Properties predicted by machine learning for materials that may not exist (not simulated directly).

When AlGaN₂(0001) contacted by HfSn is calculated with ML-r²SCAN with HSE06 band edges (remark: this method failed a lab check), the Schottky barrier to the conduction band is 1.31 eV.

We ran ML-r²SCAN on BaY₂C₆ (C2/m, monoclinic) and found that its heat of formation is -0.24 eV/atom.

When a (01-18) slab of Mn₆Fe₇ (R-3m, rhombohedral) is calculated with ML-r²SCAN+rVV10, the E_vac − EF is 4.16 eV.

When a (112) slab of Ir₂₀Te₇ (P-4m2, tetragonal) is calculated with ML-r²SCAN, the E_vac − EF is 4.60 eV.

When CsAgSiTe₃ (P1, triclinic) is calculated with ML-r²SCAN+rVV10, the estimated electronic band gap is 1.34 eV.

When 3C-SiC(110) contacted by NbPtSi is calculated with ML-r²SCAN, the interface energy is 2.32 J m-2.

When Au5CdSb (P4/mmm) is calculated with ML-r²SCAN, the Drude plasma frequency calculated with r2SCAN is 7.02 eV.

We ran ML-r²SCAN+rVV10 on a (01-11) slab of SrMg₇Ag₂Sb₈ (P3m1, trigonal) and found that its surface energy σ is 0.55 J m-2.

We ran ML-r²SCAN+rVV10 with HSE06 band edges on Fm-3m Pd(110) on Fd-3m C(100), fit 3 (remark: this method failed a lab check) and found that its Schottky barrier to the conduction band is 4.27 eV.

We ran ML-r²SCAN on a learned potential's paths on diffusion of interstitial O in InWO₃ (Pm-3m, cubic) (path: the easiest) and found that its diffusion energy barrier is 0.75 eV.

When Nd₃SnAs (Pm-3m, cubic) is calculated with ML-r²SCAN+rVV10, the ωp is 3.70 eV.

We ran ML-r²SCAN on Na₂Ag₅Pd₁₀Au₃ (P-3m1, trigonal) and found that its electrical resistivity at 300 K is 6.9 μΩ cm.

When a (013) slab of Mg₅MnIn₄SeS₁₁ (Pm, monoclinic) is calculated with ML-r²SCAN+rVV10, the ionisation energy is 5.78 eV.

We ran ML-HSE on BaNd3O6 (R-3) (remark: 4f levels left out) and found that its estimated electronic band gap is 0.00 eV.

When ZnO(10-10) contacted by AuGa₂ is calculated with ML-r²SCAN, the interface energy is 0.67 J m-2.

When the interface of ZnTe with Ga₀.₇₅In₀.₂₅Sb, coherently strained to (001)-oriented GaSb is calculated with ML-HSE06+SOC (remark: this method failed a lab check), the valence-band offset (ZnTe minus In₀.₂₅Ga₀.₇₅Sb) is -0.79 eV.

We ran an ML model of a dielectric-dependent hybrid+SOC on the interface of β-In₀.₅Al₀.₅GaO₃ with β-Ga₁.₅In₀.₅O₃, coherently strained to (001)-oriented β-Ga₂O₃ (remark: this method failed a lab check) and found that its valence-band offset (β-Al₀.₅In₀.₅GaO₃ minus β-In₀.₅Ga₁.₅O₃) is 0.09 eV.

When Ga₂SiTe₅ (P4₃, tetragonal) is calculated with ML-r²SCAN+rVV10, the hole effective mass mh* is 0.70 m₀.

We ran ML-r²SCAN+rVV10 on NaLiIn₂Se₂S₂ (P-1, triclinic) (remark: without LO-TO splitting) and found that its highest Γ-point phonon frequency is 381 cm⁻¹.

When Pd₉Co₂Au (P4/mmm, tetragonal) is calculated with ML-r²SCAN, the average linear thermal expansivity at T = 300 K is 12.9 ppm/°C.

When Al2GeBr4 (Cmcm) (temperature: 300) is calculated with ML-r²SCAN+rVV10, the average lattice thermal conductivity κL at 300 K without isotope scattering (Boltzmann transport equation, r2SCAN) is 1.34 W/m-K.

When the interface of Al₀.₄₃₇₅In₀.₅₆₂₅P with In₀.₂₅Al₀.₇₅As₀.₂₅P₀.₇₅, coherently strained to (110)-oriented GaAs is calculated with ML-HSE06+SOC (remark: this method failed a lab check), the conduction-band offset (In₀.₂₅Al₀.₇₅As₀.₂₅P₀.₇₅ minus In₀.₅₆₂₅Al₀.₄₃₇₅P) is -0.07 eV.

When a (001) slab of Mg₂PdIr₃ (Cmmm, orthorhombic) is calculated with ML-r²SCAN, the surface energy σ is 2.04 J m-2.

When Ni4P2PdPt (Fmm2) is calculated with ML-r²SCAN, the electrical resistivity at 300 K is 27.9 μΩ cm.

When the HfW₂(111)/MnPS₃(001) contact is calculated with ML-r²SCAN+rVV10 with HSE06 band edges (remark: this method failed a lab check), the Schottky barrier to the conduction band is 1.28 eV.

When Y6Cu3MoSeO18 (Cm) is calculated with ML-r²SCAN, the high-frequency relative permittivity is 4.95.

We ran ML-r²SCAN on NaLi₃Zr₂Zn₂O₈ (P-1, triclinic) and found that its hole effective mass mh* is 2.61 m₀.

When the (010) surface of GaInTe3 (Cc) is calculated with ML-r²SCAN, the surface energy σ is 0.32 J m-2.

When Nb_Hf in Hf₇TiO₁₆ (P1, triclinic) (in the growth that favours it most) is calculated with ML-r²SCAN with HSE06 band edges (remark: further charges may be stable), the energy of defect formation with the Fermi level at the gap centre is -0.17 eV.

When La₂RhTe (P3m1, trigonal) is calculated with ML-r²SCAN, the electrical resistivity at 300 K is 95 μΩ cm.

We ran ML-r²SCAN+rVV10 with HSE06 band edges on Pm-3m KMgF3(110) on P41212 TeO2(101) and found that its valence-band offset (KMgF₃ minus TeO₂) is -3.12 eV.

When C16H18BrPO2 (P21) is calculated with ML-r²SCAN+rVV10, the estimated electronic band gap is 3.80 eV.